Crystal & Space group & System & Functional & Remark & Result \\
\hline
TaC(100)/single-layer h-BN contact & - & - & ML-r2SCAN+rVV10 with HSE06 band edges & this method failed a lab check & Φ$_{Bn}$ 2.00 eV \\
melt-quenched amorphous S$_{6}$Sb$_{31}$Se$_{52}$Si$_{11}$ & - & - & ML-r2SCAN+D3 & a learned potential made the glass & formation energy per atom (ΔE$_{f}$) -0.26 eV/atom \\
melt-quenched amorphous Sn$_{0.74}$W$_{0.13}$Nb$_{0.13}$O$_{2.195}$ & - & - & ML-DFT-r2SCAN & a learned potential made the glass & dielectric constant κ (static) 15.2 \\
Mo$_{2}$SnS$_{6}$ & P3m1, no. 156 & - & ML-r2SCAN and r2SCAN+rVV10 & - & high-frequency dielectric constant ε$_{∞}$ 10.8 \\
Fe5Al4Si & P4/mmm & - & ML-DFT-PBEsol & - & electron-phonon resistivity at 300 K 32.6 μΩ-cm \\
ZnYCaSbO$_{6}$ & Pc, no. 7 & (11$\bar{1}$) surface & ML-r2SCAN+rVV10 & - & E$_{vac}$ − E$_{VBM}$ 5.71 eV \\
Sb(0001) in contact with Ta$_{2}$O$_{5}$(100) (B-type pentoxide type) & - & - & ML-r2SCAN+rVV10 & this method failed a lab check & work of interfacial separation per unit area 0.32 J/m2 \\
WLu$_{6}$O$_{12}$ & R$\bar{3}$, no. 148 & oxygen vacancy migration, ion charge: -2, path: the easiest & ML-HSE06 on a learned potential's paths & - & activation energy for migration 1.04 eV \\
amorphous Pd4Se96 & - & - & ML-r2SCAN with HSE06's shift & a learned potential made the glass; this method failed a lab check & predicted E$_{Tauc}$ 1.39 eV \\
Ga$_{2}$CuIr$_{2}$CoHf$_{2}$ & P$\bar{4}$m2, no. 115 & - & ML-DFT-r2SCAN & - & E$_{form}$ -0.63 eV/atom \\
Zn$_{5}$MoMn$_{4}$ & P4/mmm, no. 123 & (110) surface & ML-DFT-r2SCAN & - & vacuum work function 4.43 eV \\
Fe$_{2}$Fr$_{3}$F$_{9}$ & P6$_{3}$/mmc, no. 194 & - & ML-r2SCAN+U and HSE06 & - & high-frequency dielectric constant ε$_{∞}$ 2.34 \\
Hg$_{6}$Zn$_{3}$BaS$_{6}$I$_{8}$ & Cm, no. 8 & - & ML-DFT-HSE06 & - & predicted VBM–CBM gap 2.52 eV \\
MgCrP2O7 & C2 & (100) surface & ML-r2SCAN+U & - & surface energy γ 0.81 J/m2 \\
Hg$_{5}$KCl$_{11}$ & C2/m, no. 12 & - & ML-r2SCAN+rVV10 & - & incompressibility 18.3 GPa \\
Zr(0001) in contact with KCl(110) (rock salt type) & - & - & ML-r2SCAN+rVV10 with HSE06 band edges & - & Φ$_{Bn}$ 1.38 eV \\
K$_{2}$EuMoO$_{8}$P & Ibca, no. 73 & - & ML-r2SCAN, quasi-harmonic to first order & - & r²SCAN orientation-averaged coefficient of linear thermal expansion at 300 K 12.6 ×10⁻⁶ K⁻¹ \\
amorphous Sb24Ge13Se63 & - & - & ML-DFT-HSE06 & a learned potential made the glass & predicted gap without tail states 2.15 eV \\
ZnCa$_{5}$O$_{6}$ & C2/m, no. 12 & (101) surface & ML-r2SCAN+rVV10 & - & E$_{vac}$ − E$_{VBM}$ 4.36 eV \\
P dissolved in Ni at 850 K & - & - & ML-DFT-r2SCAN & - & grain boundary segregation free energy -1.01 eV \\
Si$_{3}$N$_{4}$ & P6$_{3}$/m, no. 176 & - & ML-DFT-r2SCAN & - & average linear thermal expansion coefficient at 300 K 0.8 ×10⁻⁶ K⁻¹ \\
ScSi(001) [Cmcm]/GeTe(111) [Fm$\bar{3}$m] interface, fit 2 & - & - & ML-r2SCAN+rVV10 with HSE06 band edges & this method failed a lab check & Φ$_{Bn}$ 0.19 eV \\
a-Co$_{67}$Nb$_{23}$W$_{10}$ & - & - & ML-DFT-r2SCAN & a learned potential made the glass & material density 10.27 g cm⁻³ \\
bcc W & - & dilute-limit Y incorporation & ML-DFT-r2SCAN & - & solution energy relative to the elemental solute 2.49 eV \\
Na2WO4 & P21 & - & ML-DFT-r2SCAN & - & static k value 5.98 \\
CrRb$_{3}$O$_{3}$ & P2$_{1}$3, no. 198 & - & ML-DFT-HSE06 & - & predicted VBM–CBM gap 3.33 eV \\
Pb(001) in contact with CaCO$_{3}$(10$\bar{1}$4) (calcite type) & - & - & ML-r2SCAN+rVV10 with HSE06 band edges & - & Φ$_{Bn}$ 3.50 eV \\
BaSr2Si2GeAs6O24 & C2/m & Ga on Ge's site, in the growth that favours it most & ML-r2SCAN with HSE06 band edges & further charges may be stable & formation energy for E$_{F}$ in the middle of the band gap 0.24 eV \\
PaNp2O6 & Immm & - & ML-DFT-HSE06 & - & predicted VBM–CBM gap 0.08 eV \\
MgPb3 & P63/mmc & (0001) surface & ML-r2SCAN+rVV10 & - & surface energy γ 0.47 J/m2 \\
MoSe$_{2}$(0001) [P6$_{3}$/mmc] covered by YCuS$_{2}$(001) [Pnma] & - & - & ML-r2SCAN+rVV10 with HSE06 band edges & - & ΔE$_{v}$ (YCuS$_{2}$ relative to MoSe$_{2}$) -0.72 eV \\
Sr2V2P2N & C2/m & - & ML-DFT-r2SCAN & - & plasma frequency ω$_{p}$ 1.91 eV \\